ML estimates for materials that may not exist

We ran ML-hybrid DFT (HSE06) on Cs6 Hf2 O7 [P21/c, monoclinic] and found that its predicted band gap is 4.47 eV.
We ran ML-r²SCAN with HSE06 band edges on a MgY contact on AlGaSb2(001) (remark: this method failed a lab check) and found that its φ_Bn is 0.18 eV.
We ran ML-DFT (r2SCAN) on the (10-2) surface of In2 Na1 Te2 [C2/m, monoclinic] and found that its adsorption energy E_ads of C at the r2SCAN level is 4.68 eV.
We ran ML-DFT (r2SCAN) on PdCu3 on GaAs(110) and found that its interfacial energy γ is 0.77 J/m2.
We ran ML-r²SCAN with HSE06 band edges on P on Si's site in Cu2CdSiSe4 [Pmn21] (remark: further charges may be stable) and found that its ε(+/0) − E_v is 1.11 eV.
We ran ML-r²SCAN with HSE06 band edges on a Ta vacancy in N3 Sr2 Ta1 [C2/c, monoclinic] (growth conditions giving the lowest defect formation energy) (remark: further charges may be stable) and found that its defect formation energy with E_F halfway between the VBM and CBM is 3.74 eV.
We ran ML-DFT (r2SCAN) on B6 Ba2 O12 Sr1 [R-3c, rhombohedral] and found that its total (electronic + ionic) dielectric constant is 7.1.
We ran ML-r²SCAN+rVV10 on monolayer Bi2Te3 on IrO2(110) and found that its work per unit area to rigidly separate the interface is 1.39 J/m2.
When Cd1 Ga2 Se4 [P21, monoclinic] is calculated with ML-DFT (r2SCAN), the ε_∞ (r2SCAN) is 6.42.
When amorphous SiO2/HfO2 with an oxide layer of 50% Al and 50% Tl, at 10.9×10¹⁴ cations/cm² is calculated with ML-DFT (r2SCAN) (remark: a learned potential made the glass; this method failed a lab check; the HfO2 is largely crystalline), the shift in threshold voltage is -0.729 V.
When Al1 B4 Hf1 [Pbam, orthorhombic] is calculated with ML-DFT (r2SCAN), the formation energy from the elements is -0.46 eV atom⁻¹.
We ran ML-DFT (r2SCAN) on Bi2 Cu2 O4 Se2 Zr1 [I4/mmm, tetragonal] and found that its hole mass is 0.82 m0.